Estimates, from a fitted model

# ML-estimated thermal conductivity [W/(m K)]; ML-estimated volume per atom [Å³]; ML-estimated melting temperature [K]
HfV2P2 = 16, 14.55, 2205
IF₃ = 1.1, 17.30, 355
Al₀.₂₉Ga₀.₇₁N = 34, 11.16, 2256
Ca₀.₆Sr₀.₄F₂ = 4.1, 14.60, 1549
Ba₀.₂₄Sr₀.₇₆SnO₃ = 3.2, 13.31, 2071
Cs₃MgBr₅ = 0.44, 38.9, 857
Ca2ZnAs2 = 2.1, 23.9, 1558
GdLuSb = 7.9, 27.4, 2090
RbDyF₄ = 2.2, 16.93, 1258
Al₀.₀₉Ga₀.₉₁As = 13, 22.6, 1395
Sr₅Ge₃PN₉ = 2.9, 14.96, 1702
Ag₂PbO₃ = 1.5, 15.18, 1027
BaMgO2 = 2.8, 16.05, 1931
Cs₂.₉₄Rb₀.₀₆Bi₂I₆Cl₃ [P3̄m1] = 0.21, 42.5, 841
Si3P4Pd = 9, 17.94, 1341
YbEuO₃ = 4.2, 13.99, 2446